crystal & theory & interfacial energy σ [J/m²] \\
\hline
film of Pt$_{2}$Si on ZnTe(001) & ML-r2SCAN & 1.00 \\
film of YSi on CdZnTe$_{2}$(001) & ML-r2SCAN & -0.31 \\
film of YGa$_{6}$ on 3C-SiC(001) & ML-r2SCAN & 1.39 \\
Cr3Si on InAlP2(001) & ML-r2SCAN & 1.66 \\
film of Zr$_{2}$Si on AlGaN$_{2}$(0001) & ML-r2SCAN & -0.41 \\
film of VRh on InAlAs$_{2}$(001) & ML-r2SCAN & 0.46 \\
film of YSe on AlSb(001) & ML-r2SCAN & -0.04 \\
MoB on β-Ga2O3(001) & ML-r2SCAN & 2.34 \\